Estimated by a model fitted to DFT

* CsAu(100) [Pm-3m] on a ZnTe(110) [F-43m] substrate: estimated r²SCAN+rVV10 work of separation 0.6 J/m²
* AgMg(110) on Ti-ended PbTiO3(100) (tetragonal perovskite structure): estimated r²SCAN+rVV10 (remark: this method failed a lab check: a work of adhesion's change between two substrates) work of separation 1.3 J/m²
* ScAlN<sub>2</sub>(010) [Pmc2<sub>1</sub>] [wurtzite (10-10)] on an InI(001) [Cmcm] substrate: estimated r²SCAN+rVV10 work of separation 1.2 J/m²
* AlP(110) [F-43m] on a ZnAl<sub>2</sub>O<sub>4</sub>(100) [Fd-3m] substrate: estimated r²SCAN+rVV10 work of separation 3.3 J/m²
* Mg<sub>2</sub>Si(110) [Fm-3m] on an YTaO<sub>4</sub>(001) [P2/c] substrate: estimated r²SCAN+rVV10 work of separation 1.1 J/m²
* NbIr(110) [P4/mmm] on a Sr<sub>2</sub>Ru<sub>3</sub>O<sub>10</sub>(100) [C2/m] substrate: estimated r²SCAN+rVV10 work of separation 3 J/m²
* P-3m1 Sb2Te(0001) on R-3m NaInS2(10-14): estimated r²SCAN+rVV10 (remark: this method failed a lab check: work of separation) work of separation 0.3 J/m²
* Er(0001) [P6<sub>3</sub>/mmc] on a TbPO<sub>4</sub>(100) [I4<sub>1</sub>/amd] substrate: estimated r²SCAN+rVV10 (remark: this method failed a lab check: work of separation) work of separation 1.8 J/m²
* I-42m Cu2CdSnTe4(101) on C2/c SnNb2O6(100): estimated r²SCAN+rVV10 work of separation 0.5 J/m²
* Fm-3m La(110) on Cmcm BaPd(010): estimated r²SCAN+rVV10 work of separation 1.1 J/m²
* Pnma NiGe(001) on Pnma Pt2Ge3(201): estimated r²SCAN+rVV10 work of separation 2.2 J/m²
* Cmcm CaAg(001) on I-42m Cu2HgSiTe4(001): estimated r²SCAN+rVV10 (remark: this method failed a lab check: work of separation) work of separation 1.5 J/m²
* Fm-3m PaAs(100) on P63mc CdS(10-10): estimated r²SCAN+rVV10 (remark: this method failed a lab check: work of separation) work of separation 1.1 J/m²
* Im-3m Nb(111) on P-3m1 SrMg2Sb2(0001): estimated r²SCAN+rVV10 (remark: this method failed a lab check: work of separation) work of separation 2.5 J/m²
* ZrW<sub>2</sub>(110) [Fd-3m] on an YbIn(100) [Pm-3m] substrate: estimated r²SCAN+rVV10 work of separation 3.5 J/m²
* VRh<sub>3</sub>(100) [Pm-3m] on a HfO<sub>2</sub>(100) [P4<sub>2</sub>/nmc] substrate: estimated r²SCAN+rVV10 (remark: this method failed a lab check: work of separation) work of separation 2.2 J/m²
* YF<sub>3</sub>(111) (β-YF3 structure)/K(110) interface: estimated r²SCAN+rVV10 (remark: this method failed a lab check: a work of adhesion's change between two substrates) work of separation 0.5 J/m²
* SrGa<sub>4</sub>(112) [I4/mmm] on a ScPdSb(100) [F-43m] substrate: estimated r²SCAN+rVV10 (remark: this method failed a lab check: work of separation) work of separation 1.7 J/m²
* Imm2 Cu2SnTe3(010) on P6/mmm YSi2(10-10): estimated r²SCAN+rVV10 work of separation 0.8 J/m²
* SnO<sub>2</sub>(110) [P4<sub>2</sub>/mnm] on a BaZnOS(110) [Cmcm] substrate: estimated r²SCAN+rVV10 work of separation 2.1 J/m²
* I-43d Y2C3(110) on Fm-3m HfN(100): estimated r²SCAN+rVV10 work of separation 2.1 J/m²
* P-31m Ta2N(10-10) on R-3m Y2C(0001): estimated r²SCAN+rVV10 work of separation 2.6 J/m²
* TiAl(001) [P4/mmm] on a PtGe(001) [Pnma] substrate: estimated r²SCAN+rVV10 work of separation 3.9 J/m²
* SiC<sub>2</sub>N<sub>4</sub>(100) [Pn-3m] on a RbCl(110) [Fm-3m] substrate: estimated r²SCAN+rVV10 work of separation 0.6 J/m²
* Zn(0001) [P6<sub>3</sub>/mmc] on a Ba<sub>2</sub>ZnBi<sub>2</sub>(010) [Ibam] substrate: estimated r²SCAN+rVV10 (remark: this method failed a lab check: work of separation) work of separation 0.9 J/m²
* CoAl(110) [Pm-3m] on a V<sub>3</sub>Si(100) [Pm-3n] substrate: estimated r²SCAN+rVV10 work of separation 4.2 J/m²
* TiN(100) [Fm-3m] on a CuPN<sub>2</sub>(101) [I-42d] substrate: estimated r²SCAN+rVV10 (remark: this method failed a lab check: work of separation) work of separation 2.1 J/m²
* BaF<sub>2</sub>(110) (fluorite structure)/Ni(111) interface: estimated r²SCAN+rVV10 (remark: this method failed a lab check: a work of adhesion's change between two substrates) work of separation 0.5 J/m²
* Hf<sub>3</sub>Ge<sub>2</sub>(110) [P4/mbm] on a LiTa<sub>3</sub>O<sub>8</sub>(110) [C2/c] substrate: estimated r²SCAN+rVV10 (remark: this method failed a lab check: work of separation) work of separation 1.8 J/m²
* Pd<sub>4</sub>S(001) [P-42<sub>1</sub>c] on a Ti(0001) [P6<sub>3</sub>/mmc] substrate: estimated r²SCAN+rVV10 work of separation 5.2 J/m²
* SrHfO<sub>3</sub>(010) [Pnma] on an IrP<sub>3</sub>(100) [Im-3] substrate: estimated r²SCAN+rVV10 work of separation 1.3 J/m²
* V<sub>3</sub>B<sub>2</sub>(201) [P4/mbm] on a MnF<sub>2</sub>(100) [P4<sub>2</sub>/mnm] substrate: estimated r²SCAN+rVV10 (remark: this method failed a lab check: work of separation) work of separation 1.9 J/m²